Estimated by a model fitted to DFT

h-BN (P6<sub>3</sub>/mmc), complex of hafnium replacing boron and yttrium replacing boron (HfB–YB)
functional: ML-estimated HSE06 hybrid DFT
remark: shallow levels aren't counted
(1+/2+) level's depth below the conduction band minimum: 5.12 eV

α-Al2O3 (R-3c), Re on Al's site next to interstitial Mn
functional: surrogate HSE06 hybrid DFT
binding energy E<sub>b</sub> (neutral defects, energy released on pairing): 1.48 eV

polar orthorhombic HfO<sub>2</sub> (Pca2<sub>1</sub>), complex of copper replacing hafnium and an interstitial hydrogen atom (Cu<sub>Hf</sub>–H<sub>i</sub>)
functional: surrogate HSE06 hybrid DFT
remark: shallow levels aren't counted
(2-/1-) level relative to the valence band maximum: 2.55 eV

4H-SiC, complex of niobium replacing silicon and sulfur replacing carbon (NbSi–SC)
functional: surrogate HSE06 hybrid DFT
binding energy E<sub>b</sub> (Nb<sub>Si</sub><sup>1-</sup> + S<sub>C</sub><sup>2+</sup> -> (Nb<sub>Si</sub>–S<sub>C</sub>)<sup>1+</sup>, energy released on pairing): 1.93 eV

β-Si<sub>3</sub>N<sub>4</sub>, complex of zirconium replacing silicon and an interstitial lithium atom (Zr<sub>Si</sub>–Li<sub>i</sub>)
functional: ML-predicted HSE06 hybrid DFT
remark: shallow levels aren't counted
(0/1+) level relative to the valence band maximum: 3.63 eV

O4 Si1 Zr1 (I4<sub>1</sub>/amd), palladium interstitial migration, zircon-type, q=+1
functional: ML-r2SCAN meta-GGA
migration barrier: 0.38 eV

Ga1 P1 (F-43m), gold interstitial migration, zinc-blende, q=-1
functional: surrogate HSE06 hybrid DFT
migration barrier: 0.71 eV

rocksalt MgO, complex of arsenic replacing magnesium and an oxygen monovacancy (AsMg–VO)
functional: ML-predicted HSE06 hybrid DFT
remark: shallow levels aren't counted
(2+/3+) level relative to the valence band maximum: 2.17 eV

Cd1 Te1 (F-43m), cadmium-vacancy-assisted migration of cadmium-site scandium, zinc-blende, q=-1
functional: estimated r2SCAN meta-GGA
migration barrier: 1.15 eV

alpha-quartz SiO<sub>2</sub> (P3<sub>2</sub>21), complex of phosphorus replacing oxygen and an oxygen monovacancy (PO–VO)
functional: estimated HSE06 hybrid DFT
binding energy E<sub>b</sub> (P<sub>O</sub><sup>1+</sup> + V<sub>O</sub><sup>2+</sup> -> (P<sub>O</sub>–V<sub>O</sub>)<sup>3+</sup>, energy released on pairing): -0.84 eV

rhombohedral perovskite LaAlO<sub>3</sub>, complex of lithium replacing lanthanum and a lanthanum monovacancy (LiLa–VLa)
functional: surrogate HSE06 hybrid DFT
binding energy E<sub>b</sub> (Li<sub>La</sub><sup>1-</sup> + V<sub>La</sub><sup>1-</sup> -> (Li<sub>La</sub>–V<sub>La</sub>)<sup>2-</sup>, energy released on pairing): 1.1 eV

Ca1 F2 (Fm-3m), fluorine-vacancy-assisted migration of fluorine-site chlorine, fluorite-type, q=+1
functional: ML-r2SCAN meta-GGA
migration barrier: 1.9 eV